# Properties predicted by machine learning for known or invented materials (not calculations)

Calculations on Cs$_{2}$Sr$_{3}$Mo$_{3}$Re$_{2}$O$_{20}$ in I4$_{1}$/a, #88 with ML-DFT-r2SCAN yield an estimated E$_{g}$ of 3.52 eV.

Calculations on Y6OsBr10 in P-1 with ML-r2SCAN+rVV10 yield an estimated E$_{g}$ of 0.30 eV.

Calculations on La$_{5}$Pd$_{2}$RhO$_{5}$ in I4/mmm, #139 with ML-DFT-r2SCAN yield an estimated E$_{g}$ of 0.00 eV.

With ML-DFT-r2SCAN, we obtain for Ca$_{2}$Ti$_{4}$GaRuSe$_{4}$O$_{3}$ in P4mm, #99 an estimated E$_{g}$ of 0.00 eV.